Q: What does ML-DFT-r2SCAN give for Ni5Zn3Ga2 (C2/m)?
A: The lowest plasmon excitation energy is 14.9 eV.

Q: What does ML-DFT-r2SCAN give for YZr2Ni3 (P-62m)?
A: The lowest plasmon excitation energy is 14.2 eV.

Q: What does ML-r2SCAN+rVV10 give for Sr2GeS (R-3m)?
A: The lowest plasmon excitation energy is 9.3 eV.

Q: What does ML-DFT-r2SCAN give for Re3FeCo4 (Amm2)?
A: The lowest plasmon excitation energy is 16.9 eV.

Q: What does ML-DFT-r2SCAN give for Cu3Bi4 (R-3m)?
A: The lowest plasmon excitation energy is 14.1 eV.

Q: What does ML-DFT-r2SCAN give for ScTi2Pd3 (Cmmm)?
A: The lowest plasmon excitation energy is 10.8 eV.

Q: What does ML-DFT-r2SCAN give for Ta2AuMn (Fm-3m)?
A: The lowest plasmon excitation energy is 15.9 eV.

Task: estimate the ML-DFT-r2SCAN result for LaPdSc11 (I4/m).
Answer: lowest plasmon excitation energy 11.8 eV

Q: What does ML-DFT-r2SCAN give for NiSi3 (P21/m)?
A: The lowest plasmon excitation energy is 19.6 eV.

Q: What does ML-r2SCAN+rVV10 give for Ba2Bi3 (Pnna)?
A: The lowest plasmon excitation energy is 10.2 eV.

Task: estimate the ML-DFT-r2SCAN result for Sc5HfPt4 (P4/mmm).
Answer: lowest plasmon excitation energy 12.2 eV

Q: What does ML-DFT-r2SCAN give for BaNi2SiSn (P4/nmm)?
A: The lowest plasmon excitation energy is 12.2 eV.

Q: What does ML-DFT-r2SCAN give for YCuAu11 (C2/m)?
A: The lowest plasmon excitation energy is 12.3 eV.

Task: estimate the ML-DFT-r2SCAN result for CaLa2Cu3 (P4/mmm).
Answer: lowest plasmon excitation energy 11.2 eV

Task: estimate the ML-DFT-r2SCAN result for Ca3Mg4Ta9Cd8O36 (Pmmm).
Answer: lowest plasmon excitation energy 1.5 eV

Q: What does ML-DFT-r2SCAN give for Ca3Lu10Hf2O12 (P4mm)?
A: The lowest plasmon excitation energy is 4.2 eV.

Task: estimate the ML-DFT-r2SCAN result for SrAgGa3 (I4mm).
Answer: lowest plasmon excitation energy 12.2 eV

Q: What does ML-DFT-r2SCAN give for MgIr3 (R-3m)?
A: The lowest plasmon excitation energy is 17.7 eV.

Task: estimate the ML-DFT-r2SCAN result for Mg4Rh5In (P4/mmm).
Answer: lowest plasmon excitation energy 15.8 eV

Q: What does ML-DFT-r2SCAN give for OPt4CuGa2 (R-3m)?
A: The lowest plasmon excitation energy is 17.7 eV.

Q: What does ML-DFT-r2SCAN give for AuIr2 (I4/mmm)?
A: The lowest plasmon excitation energy is 18.3 eV.

Q: What does ML-DFT-r2SCAN give for Sc5PdIn4 (P4/mmm)?
A: The lowest plasmon excitation energy is 12.5 eV.

Q: What does ML-DFT-r2SCAN give for SiY2NbN4 (P2/m)?
A: The lowest plasmon excitation energy is 9.2 eV.

Q: What does ML-DFT-r2SCAN give for Y5Ir2Ga (I4/mcm)?
A: The lowest plasmon excitation energy is 13.0 eV.

Task: estimate the ML-DFT-r2SCAN result for Ti6Nb2AsSe10 (R-3m).
Answer: lowest plasmon excitation energy 20.3 eV

Task: estimate the ML-DFT-r2SCAN result for Ta8La (P4_2/mnm).
Answer: lowest plasmon excitation energy 19.2 eV

Task: estimate the ML-DFT-r2SCAN result for V3Cr8 (C2/m).
Answer: lowest plasmon excitation energy 11.0 eV

Q: What does ML-DFT-r2SCAN give for HfMnSi (P-62m)?
A: The lowest plasmon excitation energy is 18.9 eV.

Task: estimate the ML-DFT-r2SCAN result for Sc2InAl2 (Cmmm).
Answer: lowest plasmon excitation energy 14.0 eV

Q: What does ML-DFT-r2SCAN give for PtLaRh2Al4 (Amm2)?
A: The lowest plasmon excitation energy is 15.4 eV.

Task: estimate the ML-DFT-r2SCAN result for Sr2Pt5Ga4 (Fmmm).
Answer: lowest plasmon excitation energy 12.3 eV

Task: estimate the ML-DFT-r2SCAN result for Zr3GaCu (Cmcm).
Answer: lowest plasmon excitation energy 15.9 eV